These calculated values have been blurred a little, so none is exact

Task: estimate the approximate HSE06 result for the Ge_Al-La_Al pair in α-Al2O3.
Answer: distance of the +2/+1 level below the conduction band 7.79 eV